Machine-learning estimates, not calculations

We ran estimated hybrid DFT (HSE06) on Cd on Ca's site next to Te on F's site in CaF2 (Fm-3m) and found that its binding energy (positive if they attract) (Cd_Ca(0) + Te_F(+1) → Cd_Ca–Te_F(+1)) is 1.07 eV.